Output of a DFT surrogate for materials that may not exist

Task: estimate the ML-DFT (r2SCAN) result for CaZn4Pt12Rh3 [P63/mmc, no. 194].
Answer: estimated energy gap 0.0 eV

Q: What does ML-DFT (r2SCAN) give for ScAlSO6 [P-31c, no. 163]?
A: The static dielectric constant ε0 is 14.

Task: estimate the ML-DFT (r2SCAN) result for Na3Ru4O14 [C2/m, no. 12].
Answer: shear modulus 23 GPa

Q: What does ML-DFT (r2SCAN) give for Pd2TiO6 [P-31m]?
A: The direction-averaged phonon thermal conductivity of the isotopically pure crystal at 300 K from the Boltzmann transport equation with r2SCAN is 19 W/(m·K).

Task: estimate the ML-DFT (r2SCAN) result for an amorphous SiO2/HfO2 stack with an oxide layer whose cations are 75% indium and 25% phosphorus (remark: a learned potential made the glass; this method failed a lab check; the HfO2 is largely crystalline).
Answer: threshold voltage shift ΔVth -0.19 V

Task: estimate the ML-DFT (r2SCAN) result for CaPbAlNbO6 [R3, no. 146].
Answer: estimated energy gap 3.3 eV

Task: estimate the ML-r2SCAN+rVV10 result for a single Sn ↔ S site swap in tin(II) sulfide [Pnma, no. 62] (charge: 0).
Answer: energy cost of swapping two nearby atoms 3.0 eV

Task: estimate the ML-r2SCAN+U and HSE06 result for Cu3TiO4 [P-1, no. 2].
Answer: static dielectric constant ε0 22

Task: estimate the ML-r2SCAN+rVV10 result for KGa2As2 [R-3m, no. 166].
Answer: estimated energy gap 0.0 eV

Task: estimate the ML-r2SCAN+rVV10 result for Rb2OSeI4 [Cmcm, no. 63].
Answer: effective mass (holes) 1.3 mₑ

Task: estimate the ML-DFT (r2SCAN) result for Ba3Au2Al2O5 [I213, no. 199].
Answer: shear modulus 30 GPa

Task: estimate the ML-HSE06 with spin-orbit coupling where it matters, over all directions result for Sr5As2O2 [Ima2].
Answer: conduction-band effective mass 0.28 mₑ

Task: estimate the ML-DFT (r2SCAN) result for the SrAuAs(10-11) surface [P-6m2, no. 187].
Answer: work function 3.0 eV

Task: estimate the ML-HSE06 + spin-orbit coupling result for the InP–In0.6875Al0.3125As0.375Sb0.625 heterointerface, strained to GaSb (001) (remark: this method failed a lab check).
Answer: band offset CBM(In0.6875Al0.3125As0.375Sb0.625) − CBM(InP) 0.3 eV

Q: What does ML-DFT (r2SCAN) give for Cu2InAl2 [P4/mbm]?
A: The E_f is 0.0 eV atom⁻¹.

Q: What does ML-DFT (r2SCAN) give for NiRh2Sb [R-3m, no. 166]?
A: The ħω_p is 4.0 eV.

Task: estimate the ML-r2SCAN+rVV10 result for (C2H10Pt2)Br2 [C2/m, no. 12].
Answer: effective mass (holes) 1.6 mₑ

Q: What does ML-DFT (r2SCAN) give for HfPd6In [P4/mmm, no. 123]?
A: The shear modulus is 70 GPa.

Task: estimate the ML-r2SCAN with hybrid band edges result for amorphous Hf0.7Zn0.3O1.7 on monolayer MoS2 (remark: a learned potential made the glass; this method failed a lab check).
Answer: conduction band discontinuity (Hf0.7Zn0.3O1.7 minus MoS2) 2.2 eV

Q: What does ML-r2SCAN+rVV10 with HSE06 band edges give for BeO (10−10) covered by Ta (110)?
A: The n-SBH is 4.9 eV.

Q: What does ML-DFT (r2SCAN) give for the YSb/AlGaSb2 (001) contact?
A: The specific interfacial energy is 0.6 J/m^2.

Q: What does ML-r2SCAN+rVV10 with HSE06 band edges give for LaBr3 (10-11) on an ε-GaSe (0001) substrate?
A: The band offset VBM(LaBr3) − VBM(GaSe) is -2.3 eV.

Q: What does ML-r2SCAN with HSE06 band edges give for the C_O defect in barium orthovanadate [R-3m, no. 166] (remark: further charges may be stable)?
A: The E(-1/0) - E_VBM is 3.6 eV.

Task: estimate the ML-DD-RSH-CAM with spin-orbit coupling result for Tl3TeF [Pm-3m, no. 221].
Answer: estimated energy gap 0.6 eV